Estimated by a model fitted to DFT

palladium (100) [Fm-3m] on top of barium calcium tungstate (110) [I4/m] by surrogate r2SCAN+rVV10 (remark: this method failed a lab check: work of separation) => separation work 1.33 J m⁻²
Pm-3m TiIr3(110) on Pm-3m RuAl(100) by surrogate r2SCAN+rVV10 => separation work 5.05 J m⁻²
cuprous chromite (1-102) [R-3m] on top of Na3AgO2 (110) [Ibam] by surrogate r2SCAN+rVV10 => separation work 1.53 J m⁻²
CaNb2O4 (011) [Pbcm] on top of zinc metavanadate (10-1) [C2/m] by surrogate r2SCAN+rVV10 => separation work 2.18 J m⁻²
thorium (100) [Fm-3m] on top of YCu5 (0001) [P6/mmm] by surrogate r2SCAN+rVV10 => separation work 2.74 J m⁻²
neodymium oxyselenide (0001) [P-3m1] on top of indium fluoride (0001) [R-3c] by surrogate r2SCAN+rVV10 => separation work 1.05 J m⁻²
indium phosphide (111)A [F-43m] on top of rubidium oxide (111) [Fm-3m] by surrogate r2SCAN+rVV10 => separation work 0.45 J m⁻²
NbPd3 (001) [I4/mmm] on top of silver zinc tin sulfide (001) [I-42m] by surrogate r2SCAN+rVV10 (remark: this method failed a lab check: work of separation) => separation work 2.39 J m⁻²